A fitted model's guesses for known or invented materials.

Task: estimate the ML-r²SCAN result for NaCaMgAlSi4O12 [Cm].
Answer: electronic permittivity by r2SCAN 2.52